Machine-learning estimates, not calculations

Formula, Symmetry, System, Functional, Remark, Result
α-quartz SiO2, -, Zn_Si-Ba_Si pair, estimated HSE06, shallow levels aren't counted, (-2/-3) level relative to the valence band maximum 4.43 eV
monoclinic HfO2, "P21/c, no. 14", Va_Hf-Mo_Hf pair, ML-HSE06, shallow levels aren't counted, (+2/+1) level relative to the valence band maximum 1.09 eV
corundum (Al2O3), -, I_O-Be_Al pair, estimated HSE06, -, binding energy of the complex for E_F at the CBM (energy cost of separating the pair) 0.93 eV
β-Ga2O3, -, Co_i-Nb_Ga pair, ML-predicted HSE06, -, binding energy of the complex for Nb_Ga^× + Co_i^• → (Nb_Ga-Co_i)^• (energy cost of separating the pair) 0.18 eV
h-BN, "P63/mmc, no. 194", Va_N-Mg_B pair, ML-estimated HSE06, -, binding energy of the complex for neutral defects (energy cost of separating the pair) 6 eV
SiC, "F-43m, no. 216", "migration of the In_C–Va_C pair, 3C, q=+3", ML-estimated r2SCAN, -, migration barrier 6.26 eV
Y3Al5O12, "Ia-3d, no. 230", "migration of the C_O–Va_O pair, garnet, q=+2", ML-predicted r2SCAN, -, migration barrier 1.64 eV
ZrO2, P21/c, "Sb migration by the vacancy mechanism, monoclinic, on Zr's site, paired with a vacancy of Zr, charge -3", ML-estimated HSE06, -, migration barrier 2.91 eV
wurtzite GaN, P63mc, W on Ga's site next to a vacancy of Ga, ML-predicted HSE06, shallow levels aren't counted, (0/-1) level relative to the valence band maximum 2.6 eV
rutile GeO2, -, Si_Ge-Mn_Ge pair, estimated HSE06, -, binding energy of the complex for Mn_Ge^• + Si_Ge^× → (Mn_Ge-Si_Ge)^• (energy cost of separating the pair) 0.17 eV
In2O3, "Ia-3, no. 206", "migration of the Br_O–Va_O pair, bixbyite, q=+3", ML-predicted r2SCAN, -, migration barrier 1.98 eV
A-La2O3, -, Zn_La-Te_O pair, ML-predicted HSE06, -, binding energy of the complex for Te_O^•••• + Zn_La′ → (Te_O-Zn_La)^••• (energy cost of separating the pair) 2.75 eV
C, "Fd-3m, no. 227", Co_i-S_C pair, estimated HSE06, -, binding energy of the complex for S_C^× + Co_i^• → (S_C-Co_i)^• (energy cost of separating the pair) 1.37 eV
ordered Hf0.5Zr0.5O2, "Pc, no. 7", "S_O-Ca_Zr pair, ordered alloy phase", ML-HSE06, -, binding energy of the complex for Ca_Zr′′ + S_O^•••• → (Ca_Zr-S_O)^•• (energy cost of separating the pair) 2.1 eV
Ge, -, "migration of the Ga_Ge–Va_Ge pair, q=+1", surrogate r2SCAN, -, migration barrier 1.12 eV
TaN, P-6m2, "Ga migration by the vacancy mechanism, WC-type, on N's site, paired with a vacancy of N", ML-estimated r2SCAN, -, migration barrier 5.03 eV
ZnSe, -, Mn_i-Sr_Zn pair, surrogate HSE06, -, binding energy of the complex for Sr_Zn^× + Mn_i^• → (Sr_Zn-Mn_i)^• (energy cost of separating the pair) 0.2 eV
ordered Si0.5Ge0.5, "F-43m, no. 216", "I_i diffusion, ordered zinc-blende, q=+1", ML-r2SCAN, -, migration barrier 1.79 eV
zinc-blende ZnS, -, Mo_Zn-Cl_S pair, ML-estimated HSE06, -, binding energy of the complex for Cl_S^• + Mo_Zn^•• → (Cl_S-Mo_Zn)^••• (energy cost of separating the pair) -0.97 eV
AlN, -, Fe_i-Na_Al pair, ML-HSE06, -, binding energy of the complex for Na_Al′′ + Fe_i^× → (Na_Al-Fe_i)′′ (energy cost of separating the pair) 0.49 eV
rutile SnO2, -, Mn_Sn-F_O pair, estimated HSE06, shallow levels aren't counted, (+3/+2) level relative to the valence band maximum 0.02 eV
Si, -, "migration of the I_Si–Va_Si pair, q=-1", ML-estimated r2SCAN, -, migration barrier 1.89 eV
TiO2, P42/mnm, "P migration by the interstitial mechanism, rutile, charge -1", ML-r2SCAN, -, migration barrier 1.18 eV
ZnO, -, "migration of the Zr_Zn–Va_Zn pair, q=0", estimated r2SCAN, -, migration barrier 1.62 eV